Estimated by a model fitted to DFT

Task: estimate the ML-estimated r²SCAN+rVV10 result for the Ni2B(101)/Be(0001) interface.
Answer: work of separation 4.12 J/m^2

Task: estimate the ML-estimated r²SCAN+rVV10 result for the Ba3TiS5(001)/SrCuAs(10-10) interface.
Answer: work of separation 0.89 J/m^2

Q: What does ML-estimated r²SCAN+rVV10 give for the WS2(0001)/SrCu2O2(100) interface?
A: The work of separation is 0.66 J/m^2.

Task: estimate the ML-estimated r²SCAN+rVV10 result for the ZnSiAs2(101)/BaSnO3(110) interface.
Answer: work of separation 0.88 J/m^2

Q: What does ML-estimated r²SCAN+rVV10 give for the CdTe(110)/CdF2(110) interface?
A: The work of separation is 0.59 J/m^2.

Task: estimate the ML-estimated r²SCAN+rVV10 result for the Ir3Si(001)/MnPd(001) interface.
Answer: work of separation 4.68 J/m^2

Task: estimate the ML-estimated r²SCAN+rVV10 result for the GaF3(01-12)/InNbO4(010) interface.
Answer: work of separation 1.2 J/m^2

Q: What does ML-estimated r²SCAN+rVV10 give for the SrPd2(111)/ZrIr3(100) interface?
A: The work of separation is 2.92 J/m^2.

Q: What does ML-estimated r²SCAN+rVV10 give for the Rh(111)/CrGeTe3(0001) interface (remark: this method failed a lab check: work of separation)?
A: The work of separation is 1.51 J/m^2.

Task: estimate the ML-estimated r²SCAN+rVV10 result for the LaTe(100)/Co2MnSn(100) interface.
Answer: work of separation 2.27 J/m^2

Q: What does ML-estimated r²SCAN+rVV10 give for P63/mmc C(0001) on P6/mmm SrAg5(11-21)?
A: The work of separation is 0.48 J/m^2.

Q: What does ML-estimated r²SCAN+rVV10 give for the AlB2-type YSi2(10-10)/HfB2(10-11) interface?
A: The work of separation is 2.77 J/m^2.

Task: estimate the ML-estimated r²SCAN+rVV10 result for the Ge(110)/NaTlO2(10-14) interface.
Answer: work of separation 1.02 J/m^2

Task: estimate the ML-estimated r²SCAN+rVV10 result for the CoCr2O4(110)/NaHF2(01-12) interface.
Answer: work of separation 0.81 J/m^2

Task: estimate the ML-estimated r²SCAN+rVV10 result for the TiAl(110)/MgS(100) interface (remark: this method failed a lab check: work of separation).
Answer: work of separation 0.82 J/m^2

Task: estimate the ML-estimated r²SCAN+rVV10 result for P-3m1 HfS2(0001) on R-3m RbPrSe2(0001).
Answer: work of separation 0.32 J/m^2

Task: estimate the ML-estimated r²SCAN+rVV10 result for the SiO2(101) [I-42d]/ZnPdF6(0001) interface.
Answer: work of separation 1.54 J/m^2

Task: estimate the ML-estimated r²SCAN+rVV10 result for the ScF3(110)/Pb3O4(100) interface.
Answer: work of separation 0.8 J/m^2

Q: What does ML-estimated r²SCAN+rVV10 give for the orthorhombic BaTiO3(010)/Ag2SO4(011) interface?
A: The work of separation is 1.31 J/m^2.

Q: What does ML-estimated r²SCAN+rVV10 give for the CoSn2(110)/c-BN(110) interface (remark: this method failed a lab check: work of separation)?
A: The work of separation is 0.54 J/m^2.

Task: estimate the ML-estimated r²SCAN+rVV10 result for the Ti3AlC(111)/KZnF3(110) interface (remark: this method failed a lab check: work of separation).
Answer: work of separation 1.93 J/m^2

Q: What does ML-estimated r²SCAN+rVV10 give for the ScSb(100)/Fe(111) interface?
A: The work of separation is 2.23 J/m^2.

Task: estimate the ML-estimated r²SCAN+rVV10 result for the ZrTe3(10-1)/NbAs2(001) interface.
Answer: work of separation 1.74 J/m^2

Q: What does ML-estimated r²SCAN+rVV10 give for the MoN(11-20)/ZnO(11-20) interface (remark: this method failed a lab check: work of separation)?
A: The work of separation is 2.37 J/m^2.